These calculated values have been blurred a little, so none is exact

{"formula": "Y₂O₃", "sg": "Ia3̄", "case": "Cl diffusing interstitially, bixbyite, q = +1", "xc": "approximate HSE06", "ΔE_m for 3D migration [eV]": 1.63}
{"formula": "SiGe", "sg": "F-43m", "case": "Zn migration by the interstitial mechanism, ordered zinc-blende, charge +2", "xc": "approximate r2SCAN", "ΔE_m for 3D migration [eV]": 0.57}
{"formula": "ZnSe", "case": "B diffusing interstitially, q = +3", "xc": "approximate HSE06", "ΔE_m for 3D migration [eV]": 1.32}
{"formula": "ZrSiO₄", "sg": "I4₁/amd", "case": "Mo diffusing interstitially, zircon-type, q = +2, unpaired electrons: 2", "xc": "approximate r2SCAN", "migration barrier E_m in the [0 0 1] direction [eV]": 0.99}
{"formula": "ZnO", "case": "B diffusing interstitially, q = +3", "xc": "approximate r2SCAN", "(0 0 1) in-plane migration barrier [eV]": 1.43}
{"formula": "TiO₂", "sg": "I4₁/amd", "case": "N diffusing interstitially, anatase, q = -1", "xc": "approximate HSE06", "(0 0 1) in-plane migration barrier [eV]": 2.48}
{"formula": "InP", "case": "Ga diffusing interstitially, q = +1", "xc": "approximate HSE06", "ΔE_m for 3D migration [eV]": 0.73}
{"formula": "InGaZnO4", "sg": "P2/m", "case": "Br migration by the interstitial mechanism, ordered crystalline, charge -1", "xc": "approximate HSE06", "remark": "r2SCAN's barrier changed by -0.40 eV from the smaller supercell to the larger, so it may not be converged in the cell's size; In r2SCAN another form that isn't compact lies up to 0.2 eV below the one that the barrier counts from", "migration barrier E_m in the [0 1 0] direction [eV]": 1.59}
{"formula": "HfO₂", "sg": "P2₁/c", "case": "Br diffusing interstitially, monoclinic, q = -1", "xc": "approximate r2SCAN", "remark": "The r2SCAN search in 240 sites also met a path whose top is at only about 1.2 eV", "(1 0 0) in-plane migration barrier [eV]": 1.64}
{"formula": "GaAs", "case": "S diffusing interstitially, q = 0", "xc": "approximate r2SCAN", "ΔE_m for 3D migration [eV]": 0.98}
{"formula": "SnO2", "sg": "P42/mnm", "case": "La migration by the interstitial mechanism, rutile, charge +3", "xc": "approximate HSE06", "remark": "The lowest form's or the saddle's largest moves, in the smaller cell and then in HSE06, add up to over 0.8 Å, so HSE06's value is less sure", "ΔE_m for 3D migration [eV]": 2.36}
{"formula": "ZnS", "sg": "F4̄3m", "case": "In diffusing interstitially, zinc-blende, q = +1", "xc": "approximate r2SCAN", "ΔE_m for 3D migration [eV]": 0.49}
{"formula": "AlN", "case": "Si diffusing interstitially, q = 0", "xc": "approximate r2SCAN", "(0 0 1) in-plane migration barrier [eV]": 0.99}
{"formula": "LaAlO₃", "sg": "R3̄c", "case": "S–vacancy pair moving on the O sublattice, rhombohedral, q = +2", "xc": "approximate r2SCAN", "ΔE_m for 3D migration [eV]": 1.09}
{"formula": "Rh", "case": "Ti–vacancy pair moving on the Rh sublattice", "xc": "approximate r2SCAN", "ΔE_m for 3D migration [eV]": 1.41}
{"formula": "CaF₂", "sg": "Fm3̄m", "case": "B diffusing interstitially, fluorite-type, q = +3", "xc": "approximate HSE06", "remark": "1 of the search's elastic bands or relaxations gave no result, which could hide a lower path", "ΔE_m for 3D migration [eV]": 1.47}
{"formula": "La2O3", "sg": "P-3m1", "case": "F migration by the vacancy mechanism, hexagonal, on O's site, paired with a vacancy of O, charge +1", "xc": "approximate r2SCAN", "remark": "At the highest saddle the closed shell isn't the lowest electronic state; In r2SCAN a state with 2 unpaired electrons is lower at the lowest form or the saddle, and no path was calculated in it", "(0 0 1) in-plane migration barrier [eV]": 1.73}
{"formula": "Sc2O3", "sg": "Ia-3", "case": "Al migration by the interstitial mechanism, bixbyite, charge +3", "xc": "approximate r2SCAN", "ΔE_m for 3D migration [eV]": 1.6}
{"formula": "Al₂O₃", "sg": "R3̄c", "case": "Mo diffusing interstitially, corundum, q = +3, unpaired electrons: 3", "xc": "approximate r2SCAN", "remark": "1 of the search's elastic bands or relaxations gave no result, which could hide a lower path", "migration barrier E_m in the [0 0 1] direction [eV]": 3.58}
{"formula": "SnO", "sg": "P4/nmm", "case": "Al diffusing interstitially, tetragonal, q = +1", "xc": "approximate r2SCAN", "remark": "r2SCAN's barrier changed by +0.39 eV from the smaller supercell to the larger, so it may not be converged in the cell's size", "(0 0 1) in-plane migration barrier [eV]": 2.19}
{"formula": "SiC", "sg": "F4̄3m", "case": "N–vacancy pair moving on the Si sublattice, 3C, q = -1, unpaired electrons: 2", "xc": "approximate r2SCAN", "ΔE_m for 3D migration [eV]": 6.13}
{"formula": "BeO", "sg": "P63mc", "case": "Si migration by the interstitial mechanism, wurtzite, charge 0", "xc": "approximate r2SCAN", "remark": "The test that the top is a first-order saddle didn't settle", "(0 0 1) in-plane migration barrier [eV]": 0.8}
{"formula": "Co", "sg": "P6₃/mmc", "case": "Cu–vacancy pair moving on the Co sublattice, hcp", "xc": "approximate r2SCAN", "ΔE_m for 3D migration [eV]": 0.42}
{"formula": "TaC", "sg": "Fm3̄m", "case": "Ni–vacancy pair moving on the Ta sublattice, rock-salt", "xc": "approximate r2SCAN", "ΔE_m for 3D migration [eV]": 3.94}